formula & space group & case & theory & remark & result \\
\hline
rhombohedral BaFeMoSb2(PO4)6 & R3, rhombohedral & (10-11) face & ML-r2SCAN+U & - & surface energy 0.78 J/m2 \\
tetragonal DyBi2O4Br & P4/mmm, tetragonal & (102) face, from the bulk band edges & ML-DFT-HSE06 & 4f levels left out & ionization energy 6.34 eV \\
monoclinic ordered Ga3Ge0.125Si0.875CN3 & Cm, monoclinic & - & ML-DFT-r2SCAN & - & energy of formation -0.58 eV/atom \\
P6_3mc PbI2(0001) [4H polytype] with a Fm-3m Ag(111) overlayer & - & - & ML-r2SCAN+rVV10 with HSE06 band edges & this method failed a lab check & electron barrier -0.39 eV \\
Al & I4/mmm & dilute Cu solute & ML-DFT-r2SCAN & - & heat of solution from its element 0.01 eV \\
cubic RhLi3 & Pm-3m, cubic & (110) face & ML-DFT-r2SCAN & - & work function 2.97 eV \\
tetragonal LiBeP & P4/nmm, tetragonal & V(P) center & ML-DD-RSH-CAM & further charges may be stable & transition level above valence band (0/-1) 1.99 eV \\
HfAl2Ga2CSe6 & C2/m & (11-2) surface & ML-DFT-r2SCAN & - & surface energy 0.44 J/m2 \\